Task: estimate the ML-r2SCAN result for Ag₈AuCa₃ (R3, #146).
Answer: interband ε2 (1.25 eV) 23.0

Task: estimate the ML-r2SCAN result for Au₈Mg₃Pt₁₆Y₉ (P4̄m2, #115).
Answer: interband ε2 (1.25 eV) 31.6

Q: What does ML-r2SCAN give for InLaMgPd (F4̄3m, #216)?
A: The interband ε2 (1.25 eV) is 32.8.

Q: What does ML-r2SCAN give for Pt₂Ru₃Sc₈ (Cmmm, #65)?
A: The interband ε2 (1.25 eV) is 28.4.

Q: What does ML-r2SCAN give for SbYZr (I4/mmm, #139)?
A: The interband ε2 (1.25 eV) is 18.9.

Task: estimate the ML-r2SCAN result for Ca₅Cu₂Zn (I4/mcm, #140).
Answer: interband ε2 (1.25 eV) 21.7

Q: What does ML-r2SCAN give for Ba7Sc3 (Pnma)?
A: The interband ε2 (1.25 eV) is 23.1.

Q: What does ML-r2SCAN give for Bi₃PZr₅ (P6₃/mcm, #193)?
A: The interband ε2 (1.25 eV) is 31.8.

Task: estimate the ML-r2SCAN result for CS₂Sc₆ (P4/mmm, #123).
Answer: interband ε2 (1.25 eV) 18.3

Q: What does ML-r2SCAN give for LaScSi (P6̄m2, #187)?
A: The interband ε2 (1.25 eV) is 21.1.

Task: estimate the ML-r2SCAN result for Nb4PtN2Sb (P-6m2).
Answer: interband ε2 (1.25 eV) 40.6

Q: What does ML-r2SCAN give for Co₂PSnY (P4/mmm, #123)?
A: The interband ε2 (1.25 eV) is 19.6.

Task: estimate the ML-r2SCAN result for CoNb₄Sc₅ (P4/mmm, #123).
Answer: interband ε2 (1.25 eV) 32.8

Q: What does ML-r²SCAN+U give for Mn₂MoTe₈Zr (Cmmm, #65)?
A: The interband ε2 (1.25 eV) is 14.1.

Task: estimate the ML-r2SCAN result for Y9Nb2Mo4C18 (R3m).
Answer: interband ε2 (1.25 eV) 18.1

Q: What does ML-r2SCAN give for CaPt (P3̄m1, #164)?
A: The interband ε2 (1.25 eV) is 15.5.